Read every value below as a machine-learned estimate of what the stated method would give, not as a calculation or measurement. Some random noise has been added.

ML-predicted r2SCAN+rVV10 | OsO2(110) covered first with 8.3e14 atoms/cm² of F and then with Ru(0001) (remark: this method has passed no lab check, and failed one on pairs that react) | separation energy per unit area (after relaxation, impurity kept on the side that minimizes the energy) | 1.8 J m-2
ML-predicted r2SCAN+rVV10 predicts the work of separation after relaxation for the interface between In(101) and Nb-terminated NbB2(0001) containing an amount of S equivalent to 1 ML (remark: this method has passed no lab check, and failed one on pairs that react) to be about 0.9 J m-2.
Using ML-predicted r2SCAN, we find that the work of separation after relaxation for a layer of Bi(0001) on a substrate of GaN(10-10) with a sheet density of 2.3e14 Zr atoms per cm² sandwiched between them (remark: not checked against measurements) is about 1.37 J m-2.
With the ML-predicted r2SCAN functional, the relaxed work of separation for Al(111) bonded to B-terminated AlB2(0001) with 9.7 atoms of Cl per square nanometre in between (remark: not checked against measurements) works out to about 0.0 J m-2.
ML-predicted r2SCAN+rVV10 | Sn(100) deposited over 5.7 atoms of F per square nanometre on C54-structured TiSi2(010) (remark: this method has passed no lab check, and failed one on pairs that react) | impurity-modified work of separation | 0.75 J m-2
According to ML-predicted r2SCAN, the relaxed separation work for Pb(001) on Al-terminated Ti2AlN(0001) with Cl at 5.4 atoms per nm² trapped beneath the film (remark: not checked against measurements) equals 0.2 J m-2.
Estimated work of separation (relaxed, with the impurity staying on whichever surface gives the lower energy) for Re(0001) on MoC(10-10) with C at a dose of 4.9e14 cm^-2 where the two meet (remark: not checked against measurements) (ML-predicted r2SCAN): 3.9 J m-2.
For the Mo(110)/CaO(110) interface with S at a dose of 1.4e15 cm^-2 (remark: this method failed a lab check: a work of adhesion's change between two substrates), we find the ML-predicted r2SCAN+rVV10 interfacial work of separation to be about 0.8 J m-2.
System: Al3Sc(111) deposited over 1.1e15 B atoms per square centimetre on ZrC(001) (remark: this method has passed no lab check, and failed one on pairs that react); functional: ML-predicted r2SCAN+rVV10; interfacial work of separation (both surfaces relaxed, impurity retained by the one that binds it more strongly): about 2.63 J m-2.
When Cu(111) on Cu2O(111) with 11.8 O atoms per square nanometre where the two meet (remark: not checked against measurements) is treated with ML-predicted r2SCAN, the film-substrate work of separation (including relaxation, with the impurity remaining on the surface where it is more stable) is 1.6 J m-2.
This section concerns WO3(010) covered first with 9.0 Zr atoms per square nanometre and then with Pd(111) (remark: this method failed a lab check: a work of adhesion's change between two substrates), whose interfacial work of separation (both surfaces relaxed, impurity retained by the one that binds it more strongly) in ML-predicted r2SCAN+rVV10 is 3.2 J m-2.
For RuO2(110) covered first with 5.1 atoms of S per square nanometre and then with Ni(111) (remark: not checked against measurements), we find the ML-predicted r2SCAN interfacial work of separation to be 1.4 J m-2.
The ML-predicted r2SCAN+rVV10 functional places the relaxed adhesion energy (work per area to split the interface, minimized over which surface keeps the impurity) for the AgMg(110)/baddeleyite-structured ZrO2(111) boundary decorated with a sheet density of 3.4e14 Cr atoms per cm² (remark: this method failed a lab check: a work of adhesion's change between two substrates) at 0.9 J m-2.
